ML estimates for materials that may not exist

Calculations on GaLiSi2N4 [I-4] with ML-r²SCAN, without spin-orbit coupling, over all directions yield an electron effective mass m* of 0.43 m_0. With ML-r²SCAN, we obtain for WY2EuLaO9 [P-1] an electron effective mass m* of 22.7 m_0. With ML-r²SCAN, we obtain for Ca8Pa8TeSe7O20 [I4/mmm] an electron effective mass m* of 6.8 m_0. Calculations on Mg4P6ON12 [I-43m] with ML-r²SCAN yield an electron effective mass m* of 0.64 m_0. With ML-r²SCAN+U, we obtain for InUI6 (indium uranium iodide) [R-3] an electron effective mass m* of 5.3 m_0. With ML-r²SCAN, we obtain for ordered Rb0.5K0.5GaF4 [I-4] an electron effective mass m* of 0.63 m_0. With ML-r²SCAN, we obtain for Ag2WF6 (silver tungsten fluoride) [P4_2/mnm] an electron effective mass m* of 1.54 m_0. With ML-r²SCAN, we obtain for MoBiO4F [C2/m] an electron effective mass m* of 1.96 m_0. Calculations on Rb3AgSe2 [R-3c] with ML-r²SCAN+rVV10 yield an electron effective mass m* of 0.38 m_0. With ML-r²SCAN+rVV10, we obtain for YScI6 [F-43m] an electron effective mass m* of 2.19 m_0. Calculations on ordered GaSI0.5Br0.5 [Cm] with ML-r²SCAN+rVV10 yield an electron effective mass m* of 0.35 m_0. Calculations on LaY3Mo4O14 [P-1] with ML-r²SCAN+U yield an electron effective mass m* of 2.25 m_0. Calculations on K2Al3TlAg6F18 [R-3] with ML-r²SCAN yield an electron effective mass m* of 0.79 m_0. Calculations on TlInP2Se6 [P-1] with ML-r²SCAN+rVV10 yield an electron effective mass m* of 0.65 m_0. Calculations on ZrPtGe [F-43m] with ML-r²SCAN yield an electron effective mass m* of 0.91 m_0. With ML-r²SCAN+rVV10, we obtain for Se15H13ClP2O3 [P-1] an electron effective mass m* of 2.09 m_0.